Machine-learning estimates, not calculations

* zircon-type HfSiO4, Sn(Hf)-W(Si) associate: ML-predicted hybrid DFT (HSE06) (remark: shallow levels aren't counted) charge-state transition level (2+/+) referenced to the VBM 3.44 eV
* 4H-SiC, Mg(C)-Sc(Si) associate: ML-predicted hybrid DFT (HSE06) (remark: shallow levels aren't counted) charge-state transition level (+/0) referenced to the VBM 1.08 eV
* diamond cubic Si (Fd-3m, no. 227), Bi(Si)-Fe(i) associate: ML-predicted hybrid DFT (HSE06) (remark: shallow levels aren't counted) charge-state transition level (+/0) referenced to the VBM 1.05 eV
* C-type Y2O3, In(Y)-N(O) associate: surrogate hybrid DFT (HSE06) (remark: shallow levels aren't counted) charge-state transition level (3+/2+) referenced to the VBM 1.43 eV